We used a machine-learned model to estimate what the named method would give for every value below; these are not calculations or measurements. Some random noise has been added.

For a system consisting of an extra Ni atom between lattice sites at the interface of Si(111) with an overlayer of CoSi2 (remark: an idealized interface), the surrogate r2SCAN meta-GGA interfacial segregation energy (energy at the preferred interface site, taking the semiconductor interior as zero) is -1.6 eV.
With surrogate r2SCAN meta-GGA, the segregation energy for the Na/SiGe(110) heterointerface hosting a single C atom replacing Si (remark: an idealized interface) is -0.2 eV.
In surrogate r2SCAN meta-GGA, the bulk-to-interface segregation energy associated with the Li interstitial sitting between the ErSb film and the SiGe(110) surface (remark: an idealized interface) is -1.0 eV.
The surrogate r2SCAN meta-GGA interface segregation energy (lowest-energy interface site minus semiconductor bulk site) for a single Fe interstitial at an interface site in the LaS (relaxed from COD 1539531)/Ge(001) stack (remark: an idealized interface) is -1.7 eV.
The surrogate r2SCAN meta-GGA number for the interfacial segregation energy (energy at the preferred interface site, taking the semiconductor interior as zero) of Hf at an interstitial site at the interface of Cr on Si(001) (remark: an idealized interface) is about -3.3 eV.
As for an interface between LaCu2 (relaxed from COD 1524225) and Si(111) containing an interstitial Zn atom (remark: an idealized interface), the best-site segregation energy with surrogate r2SCAN meta-GGA comes out at about -2.18 eV.
Entry for substitutional Ga at the a-In0.8Nb0.2O1.7/Si(001) interface (remark: an idealized interface; a learned potential made the glass): surrogate r2SCAN meta-GGA bulk-to-interface segregation energy = about 0.02 eV.
Property: segregation energy per atom (most stable interface position minus a position inside the semiconductor); system: In on a host lattice site at the buried interface of Y3Si5-covered SiGe(001) (remark: an idealized interface); surrogate r2SCAN meta-GGA value: about -1.18 eV.
Next is a single Ga atom replacing Si sitting between the Rh2Si (Co2Si type) film and the Si(110) surface (remark: an idealized interface), where surrogate r2SCAN meta-GGA puts the segregation energy (negative when the best interface site is more stable than a site inside the semiconductor) at about -1.05 eV.
The surrogate r2SCAN meta-GGA number for the bulk-to-interface segregation energy of Sn at a site normally held by Ge sitting between the HfGe (FeB type) film and the Ge(110) surface (remark: an idealized interface) is -0.6 eV.
If you need the interfacial dopant segregation energy for the Cu_i defect placed at the Pb-on-Si(001) interface (remark: an idealized interface), surrogate r2SCAN meta-GGA gives -1.3 eV.
Property: segregation energy (negative when the best interface site is more stable than a site inside the semiconductor); system: one B atom in place of a host Si atom sitting between the Nb film and the Si(001) surface (remark: an idealized interface); surrogate r2SCAN meta-GGA value: -1.26 eV.
This section concerns Sc at an interstitial site at the interface that Ge(110) forms with Mo (remark: an idealized interface), whose interfacial segregation energy (energy at the preferred interface site, taking the semiconductor interior as zero) in surrogate r2SCAN meta-GGA is -2.1 eV.
The predicted dopant segregation energy for interstitial Li at an interface site in the a-Ba0.8La0.2O1.1/Si(001) stack (remark: an idealized interface; a learned potential made the glass), using surrogate r2SCAN meta-GGA, is about -0.38 eV.
The surrogate r2SCAN meta-GGA prediction for the best-site segregation energy of Ta at an interstitial site placed at the Ni2In3-on-Si(001) interface (remark: an idealized interface) is -1.79 eV.
Evaluating the interfacial segregation energy for the C49-TiSi2/Ge(001) heterointerface hosting B on the Ge sublattice (remark: an idealized interface) with surrogate r2SCAN meta-GGA gives -0.6 eV.
Within surrogate r2SCAN meta-GGA, the interfacial segregation energy (energy at the preferred interface site, taking the semiconductor interior as zero) for the Cr/Si(111) heterointerface hosting a single S interstitial (remark: an idealized interface) comes to about -2.02 eV.
Surrogate r2SCAN meta-GGA predicts the dopant segregation energy (best interface site relative to the semiconductor interior, negative if the interface is preferred) for a single Te atom replacing Si at the interface between YSe (relaxed from COD 1538958) and Si(001) (remark: an idealized interface) to be -1.85 eV.
